Estimates for ideal, clean interfaces

When the NiSi (111) (Pnma)/Th (111) (Fm3̄m) interface is calculated with ML-predicted r2SCAN+rVV10, the ideal work of separation (W_sep) is 3.6 J m⁻².
When the TaRu (101) (P4/mmm)/CoSn₂ (110) (I4/mcm) interface is calculated with ML-predicted r2SCAN+rVV10, the ideal work of separation (W_sep) is 3.1 J m⁻².
We ran ML-predicted r2SCAN+rVV10 on the HfO₂ (110) (Fm3̄m)/Ba₃MgNb₂O₉ (112̄0) (P3̄m1) interface and found that its ideal work of separation (W_sep) is 1.7 J m⁻².
We ran ML-predicted r2SCAN+rVV10 on the Rh₂P (100) (Fm3̄m)/Bi₄Te₃ (101̄1) (R3̄m) interface (remark: this method failed a lab check: work of separation) and found that its ideal work of separation (W_sep) is 2.8 J m⁻².
We ran ML-predicted r2SCAN+rVV10 on the SrTl (111) (Pm3̄m)/ThRh₃ (111) (Pm3̄m) interface and found that its ideal work of separation (W_sep) is 2.7 J m⁻².
We ran ML-predicted r2SCAN+rVV10 on the ThN (111) (Fm3̄m)/TiGe₂ (001) (Fddd) interface and found that its ideal work of separation (W_sep) is 3 J m⁻².
We ran ML-predicted r2SCAN+rVV10 on the NbSi₂ (0001) (P6₂22)/Ag₂BaSnSe₄ (010) (I222) interface (remark: this method failed a lab check: work of separation) and found that its ideal work of separation (W_sep) is 1.3 J m⁻².
We ran ML-predicted r2SCAN+rVV10 on Ccce AuSn4(001) on P42/mnm SnO2(110) (remark: this method failed a lab check: work of separation) and found that its ideal work of separation (W_sep) is 1 J m⁻².
We ran ML-predicted r2SCAN+rVV10 on P6222 NbSi2(0001) on R-3m PdCoO2(01-15) and found that its ideal work of separation (W_sep) is 3.4 J m⁻².
We ran ML-predicted r2SCAN+rVV10 on Ti-terminated Ti₅Si₃ (0001) with a Pd (001) overlayer (remark: this method has passed no lab check, and failed one on pairs that react) and found that its separation work is 4.9 J m⁻².
When the Mo (100) (Im3̄m)/CaZrO₃ (001) (Pnma) interface is calculated with ML-predicted r2SCAN+rVV10 (remark: this method failed a lab check: work of separation), the ideal work of separation (W_sep) is 2.3 J m⁻².
We ran ML-predicted r2SCAN+rVV10 on the Ga₂O₃ (100) (C2/m)/AcOCl (001) (P4/nmm) interface and found that its ideal work of separation (W_sep) is 0.6 J m⁻².
We ran ML-predicted r2SCAN+rVV10 on P63/mmc Cr2AlC(10-10) on Fm-3m CsF(100) (remark: this method failed a lab check: work of separation) and found that its ideal work of separation (W_sep) is 0.5 J m⁻².
We ran ML-predicted r2SCAN+rVV10 on the Nb₂Se (001) (C2/m)/Zn₃Mo₂O₉ (101) (P2₁/m) interface (remark: this method failed a lab check: work of separation) and found that its ideal work of separation (W_sep) is 0.7 J m⁻².
We ran ML-predicted r2SCAN+rVV10 on the BaNiO₃ (112̄0) (P6₃/mmc)/ZnSe (110) (F4̄3m) interface and found that its ideal work of separation (W_sep) is 0.5 J m⁻².
We ran ML-predicted r2SCAN+rVV10 on Ibam SiS2(010) on P63/mmc MoSe2(0001) and found that its ideal work of separation (W_sep) is 0.2 J m⁻².
When the Ru₂Si (001) (Pnma)/BaCu₂Se₂ (100) (Pnma) interface is calculated with ML-predicted r2SCAN+rVV10 (remark: this method failed a lab check: work of separation), the ideal work of separation (W_sep) is 2.6 J m⁻².
We ran ML-predicted r2SCAN+rVV10 on I4/mmm In(110) on I-42d CdSnAs2(100) (remark: this method failed a lab check: work of separation) and found that its ideal work of separation (W_sep) is 0.9 J m⁻².
We ran ML-predicted r2SCAN+rVV10 on the LaGa₂ (101̄1) (P6/mmm)/NiCl₂ (0001) (R3̄m) interface (remark: this method failed a lab check: work of separation) and found that its ideal work of separation (W_sep) is 0.4 J m⁻².
We ran ML-predicted r2SCAN+rVV10 on Pm-3m VTc(110) on P6222 NbSi2(0001) and found that its ideal work of separation (W_sep) is 5 J m⁻².
We ran ML-predicted r2SCAN+rVV10 on ZrSiO₄ (101) with a Nb (110) overlayer (remark: this method failed a lab check: a work of adhesion's change between two substrates) and found that its separation work is 1.8 J m⁻².
When Fd-3m Ca2Ta2O7(110) on C2/c LiTa3O8(110) is calculated with ML-predicted r2SCAN+rVV10, the ideal work of separation (W_sep) is 1.2 J m⁻².
When Pnma Ca2Si(100) on Fd-3m C(111) is calculated with ML-predicted r2SCAN+rVV10, the ideal work of separation (W_sep) is 1.8 J m⁻².
When the BaSe₃ (100) (P4̄2₁m)/ZnCl₂ (100) (Pna2₁) interface is calculated with ML-predicted r2SCAN+rVV10, the ideal work of separation (W_sep) is 0.7 J m⁻².